Surrogate-model predictions

| Compound | Symmetry | Case | Method | Remark | Result |
|---|---|---|---|---|---|
| monoclinic hafnium(IV) oxide | P2_1/c | O_{i}–I_{O} complex | ML-HSE06 hybrid DFT | shallow levels aren't counted | (5+/3+) level relative to the valence band maximum 0.36 eV |
| α-aluminum(III) oxide | - | N_{i}–Hf_{Al} complex | surrogate HSE06 hybrid DFT | shallow levels aren't counted | (2+/+) level relative to the valence band maximum 2.13 eV |